Estimates, from a fitted model

Columns: ML-estimated band gap [eV]; ML-estimated Debye temperature [kelvins]; ML-estimated coefficient of linear thermal expansion [10⁻⁶/K]
Sn2Sb1.94Te4As0.06S [No. 166] 0.57, 175, 18.6
Sb2O2.5Se0.5 2.33, 237, 15.3
Rb6PBrO5 [No. 216] 4.13, 194, 29.9
Si0.24Sn0.76S [Pnma] 1.59, 231, 13.1
K0.88Fe3O0.6N3.4 0.97, 383, 15.4
K0.2Na0.8HF2 10.19, 345, 30.2
C0.95O0.05 1.91, 886, 9.1
CuNiS4 0.47, 388, 12.2
Y2TiZnO6 3.58, 505, 10.3
Nb2Pb2O7 3.40, 287, 9.8
BaWON2 1.80, 298, 10.6
NaScTe0.8Se1.2 1.71, 249, 18.2
Ba3CrS4Cl 1.68, 234, 15.3
BaPbCl4 4.59, 167, 25.0
S0.2Se0.8 1.96, 154, 30.3
Cs2ZnSn3S8 2.77, 188, 18.2
TlAg9Te4.8Se0.2 0.37, 135, 22.4
RbTmSe2 3.19, 221, 16.2
Sn0.1Ca0.9Se 2.99, 297, 15.7
La4GaInS9 2.68, 276, 11.9
SnAsTe3 0.54, 168, 16.4
KAl0.8Te1.2O6 3.63, 414, 10.7
Rb2Mn2Te3 1.98, 145, 22.8
SrCdSnS4 2.63, 232, 12.0
Rb2Zn(GeSe3)2 2.16, 170, 21.5
BiOBr0.1I0.9 [No. 129] 1.72, 147, 22.3
Fe0.1666Eu0.0034ZrSe2 [No. 164] 0.47, 228, 13.3
Yb0.08Ca3.92P2Te 1.69, 318, 14.8
RbSiAsS5 2.63, 217, 24.0
In1.91Sn0.09O3 3.66, 418, 9.1
Ba0.98Al0.02O 4.19, 282, 16.7
CuCeS3 1.23, 286, 12.3